Surrogate-model predictions

crystal; theory; remark; ideal work of separation [J/m^2]
cubic RuAl (100)/cubic NiAl (110); estimated r²SCAN+rVV10; -; 4.47
orthorhombic CuTe (001)/tetragonal MgSiAs2 (110); estimated r²SCAN+rVV10; this method failed a lab check: work of separation; 0.19
R3m MoS2(0001) on Fm-3m K2PdCl6(100); estimated r²SCAN+rVV10; -; 0.18
hexagonal TiB2 (10-12)/cubic Cu3Au (100); estimated r²SCAN+rVV10; -; 3.7